Properties predicted by machine learning for real and hypothetical materials (not calculations)

## cubic Ti-Co-Mg compound Ti2CoMg (Fm-3m)
ML-r²SCAN results
B0: 109 GPa

## rhombohedral Rb2Zn(CO3)2 (R-3m)
ML-r²SCAN results
B0: 58 GPa

## orthorhombic Ca(OH)2 (Pnma)
ML-r2SCAN+rVV10 results
B0: 49.4 GPa

## triclinic K6GaNb3Si6O24 (P1)
ML-r²SCAN results
B0: 75 GPa

## cubic Mg-Ru-Pt-Ti compound Mg12RuPt3Ti4 (Im-3m)
ML-r²SCAN results
B0: 81 GPa

## Tb3CuGe3 (C2/m)
ML-r²SCAN results
B0: 90 GPa

## TaZnGa2 (P4/nmm)
ML-r²SCAN results
B0: 138 GPa

## orthorhombic ScZr2Sb (scandium zirconium antimonide) (Cmcm)
ML-r2SCAN+rVV10 results
B0: 93 GPa